Estimates from a network trained on simulations for possibly hypothetical materials

Task: estimate the ML-r2SCAN meta-GGA result for Ga2SiF6 in R-3m.
Answer: mh* 3 m₀

Task: estimate the ML-r2SCAN meta-GGA result for Na4GaCuMo2O9 in P-3.
Answer: mh* 9 m₀

Q: What does ML-r²SCAN+rVV10 give for K4Rb12In8Te15S5 in P63?
A: The mh* is 5 m₀.

Task: estimate the ML-r2SCAN meta-GGA result for Sn2Ni4Zn3Zr3Na3Sb5 in I-42m, no. 121.
Answer: mh* 0.7 m₀

Task: estimate the ML-r²SCAN+U result for ZnTe(PO4)2 in P21/m.
Answer: mh* 3.1 m₀

Q: What does ML-r²SCAN+U+rVV10 give for Cs2CrBrCl3 in Aea2?
A: The mh* is 2.3 m₀.

Q: What does ML-r2SCAN meta-GGA give for In2BaK3O8 in C2/c, no. 15?
A: The mh* is 9 m₀.

Q: What does ML-r²SCAN+U give for CrZrO4H in Pmc2_1, no. 26?
A: The mh* is 5 m₀.

Q: What does ML-r²SCAN+U give for MnCuLi2F8 in C2/m, no. 12?
A: The mh* is 9 m₀.

Task: estimate the ML-r²SCAN+U result for NiVK3Cl7 in C2/c, no. 15.
Answer: mh* 17 m₀

Task: estimate the ML-r²SCAN+rVV10 result for ZnMnB2O6 in R-3, no. 148.
Answer: mh* 2.4 m₀

Q: What does ML-r²SCAN+U give for CrBF6 in C2/m, no. 12?
A: The mh* is 16 m₀.

Task: estimate the ML-r²SCAN+U result for CaLaMnSbO6 in C2/m.
Answer: mh* 3 m₀

Task: estimate the ML-r2SCAN meta-GGA result for GaCaNaF6 in P2_1/c, no. 14.
Answer: mh* 26 m₀

Task: estimate the ML-r2SCAN meta-GGA result for Rb2PuB2O6 in R-3m, no. 166.
Answer: mh* 3.1 m₀

Task: estimate the ML-r2SCAN meta-GGA result for Na2SiSb2 in Ibam, no. 72.
Answer: mh* 0.6 m₀

Task: estimate the ML-r²SCAN+rVV10 result for Sr12SbP2I10Cl5 in P-4, no. 81.
Answer: mh* 3.0 m₀

Task: estimate the ML-r2SCAN meta-GGA result for WNa3KO5 in C2/m, no. 12.
Answer: mh* 9 m₀

Q: What does ML-r2SCAN meta-GGA give for PrB2O4F in P-1?
A: The mh* is 4 m₀.

Q: What does ML-r²SCAN+rVV10 give for Sn3USrCs2Sb4S3 in P-1, no. 2?
A: The mh* is 2.4 m₀.

Task: estimate the ML-r²SCAN+rVV10 result for WZnTeO6 in P2_12_12, no. 18.
Answer: mh* 4 m₀

Q: What does ML-r²SCAN+U give for ScGe2F11 in Ibam, no. 72?
A: The mh* is 12 m₀.

Task: estimate the ML-r²SCAN+rVV10 result for NpLi2RbSO3 in P2_1/c, no. 14.
Answer: mh* 11 m₀

Q: What does ML-r²SCAN+rVV10 give for O12H13N3As in P-3m1, no. 164?
A: The mh* is 24 m₀.